Estimates for ideal, clean interfaces

We ran ML-estimated r2SCAN+rVV10 on P63/mmc Zr(10-10) on P42/mnm RuIn3(001) (remark: this method failed a lab check: work of separation) and found that its separation work is 2.95 J m⁻².

We ran ML-estimated r2SCAN+rVV10 on a cubic YH$_{2}$ (111)/cubic C (110) junction (remark: this method failed a lab check: work of separation) and found that its separation work is 2.95 J m⁻².

We ran ML-estimated r2SCAN+rVV10 on a body-centered cubic Mo (111)/hexagonal Nb$_{2}$GaC (0001) junction and found that its separation work is 4.42 J m⁻².

When P63/mmc C(0001) on R32 Ni3S2(10-11) is calculated with ML-estimated r2SCAN+rVV10, the separation work is 0.39 J m⁻².

We ran ML-estimated r2SCAN+rVV10 on a hexagonal Pr (0001)/D019 Ti$_{3}$Al (0001) junction and found that its separation work is 2.65 J m⁻².

We ran ML-estimated r2SCAN+rVV10 on a hexagonal PtSn (10-11)/tetragonal Sr$_{2}$Nb$_{5}$O$_{9}$ (001) junction and found that its separation work is 1.67 J m⁻².

When a hexagonal TiSe (10-10)/CaCu5-type ThIr$_{5}$ (10-10) junction is calculated with ML-estimated r2SCAN+rVV10, the separation work is 3.01 J m⁻².

When a tetragonal MoSi$_{2}$ (101)/monoclinic TiO (201) junction is calculated with ML-estimated r2SCAN+rVV10, the separation work is 2.93 J m⁻².